Learned estimates of DFT results for real and hypothetical materials.

compound; method; remark; mass density (ρ) [g cm⁻³]
Hf0.9La0.1O0.57N0.92 glass; ML-r²SCAN+rVV10; a learned potential made the glass; 9.72
SnO2–Ga2O3–Nb2O5 glass (63.9 mol% SnO2, 26.5 mol% Ga2O3, 9.5 mol% Nb2O5); ML-r²SCAN+rVV10; a learned potential made the glass; 5.87
TeO2-GeO2-SiO2 glass (molar ratio 79:17:4); ML-r²SCAN+rVV10; a learned potential made the glass; 5.30
Pb46Te28Se26 glass; ML-r²SCAN+rVV10; a learned potential made the glass; 7.15
amorphous Hf92Co5Ti3 oxide; ML-r²SCAN+rVV10; a learned potential made the glass; 9.25
In2O3–SnO2–Ta2O5 glass (64.3 mol% In2O3, 26.1 mol% SnO2, 9.6 mol% Ta2O5); ML-r²SCAN+rVV10; a learned potential made the glass; 7.05
amorphous Al47Ga44W9 oxide; ML-r²SCAN+rVV10; a learned potential made the glass; 4.56
SiO2–Al2O3–B2O3 glass (83.7 mol% SiO2, 12.8 mol% Al2O3, 3.5 mol% B2O3); ML-r²SCAN+rVV10; a learned potential made the glass; 2.29
amorphous Ge75Cr25 oxynitride with 14% N; ML-r²SCAN+rVV10; a learned potential made the glass; 4.04
Ge42S35Sn23 glass; ML-r²SCAN+rVV10; a learned potential made the glass; 4.67
Sb45Ge20S19Te16 glass; ML-r²SCAN+rVV10; a learned potential made the glass; 5.31
HfO2-MgO-B2O3 glass (molar ratio 94.4:4.1:1.5); ML-r²SCAN+rVV10; a learned potential made the glass; 9.22
Al2O3–Ta2O5–GeO2 glass (67 mol% Al2O3, 21.7 mol% Ta2O5, 11.3 mol% GeO2); ML-r²SCAN+rVV10; a learned potential made the glass; 4.83
SnO2-ZrO2-WO3 glass (molar ratio 80:16:4); ML-r²SCAN+rVV10; a learned potential made the glass; 6.39
Ta2O5–La2O3–SiO2 glass (34.7 mol% Ta2O5, 34.7 mol% La2O3, 30.5 mol% SiO2); ML-r²SCAN+rVV10; a learned potential made the glass; 6.48
Nb2O5–SiO2–TiO2 glass (38.9 mol% Nb2O5, 47.2 mol% SiO2, 13.9 mol% TiO2); ML-r²SCAN+rVV10; a learned potential made the glass; 3.47